Read every value below as a machine-learned estimate of what the stated method would give, not as a calculation or measurement. Some random noise has been added.

For the segregation energy (negative when the best interface site is more stable than a site inside the semiconductor) of Zn at an interstitial site at an interface site in the Hf/Si(110) stack (remark: an idealized interface), ML-r2SCAN yields -2.3 eV.
System: Bi on the Si sublattice paired with W at an interstitial site at nearest-neighbour distance in SiGe (F-43m); functional: ML-HSE06; defect binding energy (pair and separate parts all uncharged, positive means bound): about -0.48 eV.
The entry for a layer of Cu(001) on a substrate of Ti-ended aluminium diboride-type TiB2(0001) with 12.6 atoms of N per square nanometre sandwiched between them (remark: not checked against measurements) records the ML-r2SCAN work of separation after relaxation as about 2.6 J/m².
The ML-r2SCAN data give the relaxed work of separation for a layer of Ag(111) on a substrate of SiO2(001) (α-cristobalite structure) with 11.8 atoms of C per square nanometre sandwiched between them (remark: not checked against measurements) as 0.2 J/m².
This section concerns Zr on the B sublattice immediately neighbouring one N atom in an interstitial position in cubic BN, whose defect-pair binding energy (all species neutral, positive for attraction) in ML-HSE06 is 3.2 eV.
In this work, the neutral complex binding energy for substitutional Mn on the Mo site with the Mn-on-Mo substitution as its nearest neighbour in bulk 2H-MoS2 at the ML-HSE06 level is 0.9 eV.
Turning to the nearest-neighbour configuration of one Br atom in place of a host F atom and O occupying one F site in CaF2 (Fm-3m), the ML-HSE06 neutral-pair binding energy amounts to 0.42 eV.
If you need the interstitial trapping energy (energy before capture minus energy after, neutral charge states throughout) for interstitial Hf attached to the dopant-decorated vacancy N2V in Si (Fd-3m), ML-HSE06 gives 2.85 eV.
Applied to Sn(100) in contact with B-ended HfB2(0001) (aluminium diboride structure) across an interface containing O at an areal density of 6.9 nm^-2 (remark: not checked against measurements), ML-r2SCAN gives the work of separation (relaxed, with the impurity staying on whichever surface gives the lower energy) as 0.7 J/m².
Based on ML-r2SCAN, the dopant segregation energy (best interface site relative to the semiconductor interior, negative if the interface is preferred) for the Bi_Si substitutional defect at the interface of Si(111) with an overlayer of Pd (remark: an idealized interface) is estimated at about -1.95 eV.
In this work, the segregation energy per atom (most stable interface position minus a position inside the semiconductor) for the Be_Si substitutional defect at the junction of Zr5Te4 and Si(110) (remark: an idealized interface) at the ML-r2SCAN level is about -1.8 eV.
As for the first-neighbour pair formed by Br on the As sublattice and substitutional Au on the Ga site in InGaAs2 (P-4m2) (remark: all defects neutral), the binding energy with ML-HSE06 comes out at about 1.7 eV.
If you need the interfacial segregation energy for the Fe interstitial at the Tl/Si(001) interface (remark: an idealized interface), ML-r2SCAN gives -0.68 eV.
The short answer is that the ML-HSE06 neutral-state binding energy for a defect pair in zinc-blende ZnSe with Re on the Zn sublattice next to the C-on-Se substitution is 4.11 eV.
